Neural-network predictions for real and hypothetical materials:

YFeO$_{3}$ (121) surface in Pnma by ML-RPBE → energy of hydrogen adsorption with the revised Perdew–Burke–Ernzerhof (RPBE) functional -0.72 eV
RuIr$_{2}$ (103) surface in Immm by ML-r2SCAN meta-GGA → sulfur adsorption energy calculated with the r²SCAN functional -2.51 eV